# Learned estimates of DFT results for known or invented materials (not calculations)

ML-r2SCAN+rVV10 run on HgBInTe4 (space group Cc, No. 9) finished: estimated band gap Eg = 1.00 eV
ML-r2SCAN+rVV10 run on SrPb3S4 (space group Pm-3m) finished: estimated band gap Eg = 0.80 eV
ML-DFT-r2SCAN run on Ir4Bi2Ga2MgSr5 (space group P-3m1, No. 164) finished: estimated band gap Eg = 0.00 eV
ML-r2SCAN+rVV10 run on ScBiTe3 (space group P2/m, No. 10) finished: estimated band gap Eg = 0.84 eV